Estimates, from a fitted model

Columns: ML-estimated fundamental gap [electronvolts]; ML-estimated thermal conductivity [W/(m K)]
CuAl₀.₆Fe₀.₄SeO = 1.33, 1.9
monoclinic Co₃H₂₀As₄C₄O₁₂N₂ (C2/c) = 3.44, 1.4
Ta₂.₃Br₀.₇VS₆ = 0.43, 1.7
CsPbI1.97Br1.03 (Pnma) = 2.00, 0.24
Ag₂CaGeSe₄ = 1.42, 0.48
Cs0.48Rb0.52SnI3 = 1.43, 0.30
Ba3In7GaTe15 = 1.29, 0.54
Pb₀.₃Ge₀.₇Se₀.₃Si₀.₇ = 0.69, 4.4
BaAs₂O₄ = 3.93, 1.8
Al0.9Hg0.11Sb0.89Te0.1 = 1.32, 3.6
Hf₂Dy₂Ba₂O₉ = 5.06, 2.6
LiCrSe₁.₈₈S₀.₁₂ = 0.94, 1.5
Sr2NaCu3S5 = 0.80, 1.1
Li3In0.25Gd0.75B2O6 (P21/c) = 5.64, 2.3
Sn₂SbS₀.₉₈Se₁.₀₂I₃ = 1.56, 0.46
orthorhombic SnAg₂SrSe₄ (Ama2) = 1.28, 0.47